Surrogate-model predictions

- HfZrO₄ in No. 7, pair made of a C dopant on an O site and a Sr dopant on a Hf site (C_O–Sr_Hf), ordered alloy phase: ML-estimated DFT-HSE06 binding energy (positive if they attract) (C_O(0) + Sr_Hf(-2) → C_O–Sr_Hf(-2)) 0.5 eV
- monoclinic ZrO2 in P21/c, Ti on Zr's site next to interstitial Ni: ML-estimated DFT-HSE06 (remark: shallow levels aren't counted) transition level above valence band (+2/+1) 2.24 eV
- rutile SnO₂, interstitial Si (Siᵢ) diffusion, q=+2: ML-DFT-r2SCAN migration barrier 1.04 eV
- cuprite Cu₂O, interstitial Be (Beᵢ) diffusion, q=+2: ML-DFT-r2SCAN migration barrier 0.62 eV
- theta-Al2O3 in C2/m, As on Al's site next to Cu on Al's site: ML-estimated DFT-HSE06 (remark: shallow levels aren't counted) transition level below conduction band (+1/0) 3.85 eV
- InGaZnO₄ in No. 10, pair made of a Re dopant on an In site and a Zn-on-Ga antisite defect (Re_In–Zn_Ga), ordered alloy phase: ML-estimated DFT-HSE06 binding energy (positive if they attract) (Re_In(+3) + Zn_Ga(-1) → Re_In–Zn_Ga(+2)) 0.95 eV
- 4H-SiC in P63mc, In on Si's site next to Ti on Si's site: ML-DFT-HSE06 (remark: shallow levels aren't counted) transition level above valence band (0/-1) 0.33 eV
- periclase (MgO), pair made of a C dopant on a Mg site and a Ni interstitial defect (C_Mg–Niᵢ): estimated DFT-HSE06 binding energy (positive if they attract) (between neutral defects) 2.37 eV
- low quartz (SiO₂), pair made of a Cu interstitial defect and a Fe interstitial defect (Cuᵢ–Feᵢ): ML-DFT-HSE06 (remark: shallow levels aren't counted) transition level above valence band (+1/0) 5.67 eV
- zinc-blende SiGe in No. 216, pair made of a Sn dopant on a Si site and a Zn dopant on a Si site (Sn_Si–Zn_Si), ordered alloy phase: ML-estimated DFT-HSE06 binding energy (positive if they attract) (between neutral defects) 0.1 eV
- monoclinic HfO2 in P21/c, Be on Hf's site next to interstitial H: surrogate DFT-HSE06 (remark: shallow levels aren't counted) transition level above valence band (+1/-1) 1.12 eV
- Si-I, pair made of an As substitutional and a Co interstitial defect (As_Si–Coᵢ): ML-predicted DFT-HSE06 (remark: shallow levels aren't counted) transition level below conduction band (+1/0) 0.29 eV
- β-Ga₂O₃, interstitial Te (Teᵢ) diffusion, q=+4: ML-estimated DFT-r2SCAN migration barrier 1.38 eV
- antiferrodistortive SrTiO₃, pair made of a Mg dopant on a Sr site and a N interstitial defect (Mg_Sr–Nᵢ): surrogate DFT-HSE06 (remark: shallow levels aren't counted) transition level above valence band (+3/+2) 0.88 eV
- zinc-blende GaAs in F-43m, Ga on As's site next to Re on Ga's site: ML-estimated DFT-HSE06 binding energy (positive if they attract) (Ga_As(-1) + Re_Ga(0) → Ga_As–Re_Ga(-1)) 1.27 eV
- zinc-blende InP, pair made of a Nb dopant on an In site and a Zn dopant on an In site (Nb_In–Zn_In): ML-predicted DFT-HSE06 binding energy (positive if they attract) (Nb_In(+2) + Zn_In(-1) → Nb_In–Zn_In(+1)) 0.59 eV
- h-BN, pair made of a Nb dopant on a B site and a Cl interstitial defect (Nb_B–Clᵢ): ML-DFT-HSE06 (remark: shallow levels aren't counted) transition level above valence band (0/-1) 3.81 eV
- wurtzite AlN, pair made of a Cl dopant on a N site and a Mn dopant on an Al site (Cl_N–Mn_Al): ML-estimated DFT-HSE06 (remark: shallow levels aren't counted) transition level below conduction band (+1/0) 0.61 eV
- cubic CdTe, pair made of a Li dopant on a Cd site and an O interstitial defect (Li_Cd–Oᵢ): estimated DFT-HSE06 binding energy (positive if they attract) (Fermi level at mid-gap) 0.33 eV
- garnet Y₃Al₅O₁₂, interstitial Br (Brᵢ) diffusion, q=-1: surrogate DFT-r2SCAN migration barrier 0.97 eV
- romarchite (SnO), pair made of a Ge dopant on a Sn site and a Si dopant on an O site (Ge_Sn–Si_O): surrogate DFT-HSE06 binding energy (positive if they attract) (Ge_Sn(0) + Si_O(0) → Ge_Sn–Si_O(0)) 0.54 eV